Estimated by a model fitted to DFT

According to ML-estimated r2SCAN, diffusing S interstitials in the +2 charge state in BeO (wurtzite) has an activation energy for migration of 1.3 eV.
According to ML-r2SCAN, interstitial Br atoms [+3] in BN (hexagonal) has a migration barrier of 0.62 eV.
At the ML-predicted HSE06 level, Hf interstitial in charge state +2 in SiC (3C) shows a long-range migration barrier of 1.93 eV.
At the ML-estimated r2SCAN level, selenium hopping via vacancies in Al2O3 (R-3c) (corundum, on O's site, paired with a vacancy of O, charge 0) shows a migration barrier of 4.93 eV.
At the ML-r2SCAN level, mobile interstitial Br [+1] in rutile SnO2 shows a hopping barrier for long-range diffusion of 0.52 eV.
At the ML-estimated r2SCAN level, vacancy-mediated B_Sc (V_Sc partner) in the -3 charge state in Sc2O3 (Ia-3) (bixbyite) shows a hopping barrier for long-range diffusion of 1.93 eV.
According to ML-HSE06, interstitial zirconium diffusion in La2O3 (P-3m1) (hexagonal, charge +2) has a migration barrier of 1.67 eV.
According to estimated r2SCAN, Cr_i, q = 0 in quartz-type GeO2 has a migration barrier of 0.99 eV.